Approximate values from a learned model for materials that may not exist (not simulated directly):

| Compound | Space group | Functional | SOC-corrected cohesive energy [eV per atom] |
|---|---|---|---|
| V7PPd8Pt8O16 | Ima2 | ML-r²SCAN | 5.22 |
| PdWB4 | Immm | ML-r²SCAN | 6.20 |
| Yb(SO3)F | P21/c | ML-r²SCAN | 5.05 |
| Rh4Sb | Imma | ML-r²SCAN | 4.82 |
| NiIrLa2 | Pmc21 | ML-r²SCAN | 5.25 |
| Y2LaIr4Ge3 | P-4m2 | ML-r²SCAN | 5.76 |
| MgCu4Ag | Pm-3 | ML-r²SCAN | 3.41 |
| Y3Ni4Sn3Sb4Rh | R-3m | ML-r²SCAN | 4.30 |